Estimated by a model fitted to DFT

Q: What does surrogate HSE06 give for substitutional Sr on the Al site adjacent to a single Se atom replacing N in wurtzite AlN?
A: The binding energy in the neutral charge state is 4.8 eV.

Q: What does ML-predicted HSE06 give for Ti on Sn's site next to a vacancy of O in alpha-SnO (P4/nmm) (remark: shallow levels aren't counted)?
A: The transition level for +2/0 relative to the VBM is 0.33 eV.